Surrogate-model predictions for known or invented materials (not first-principles results).

With ML-r2SCAN meta-GGA, we obtain for orthorhombic Y$_6$CoIr [Pmc2$_1$] a ρλ product along the best axis of 29.5 ×10⁻¹⁶ Ω m².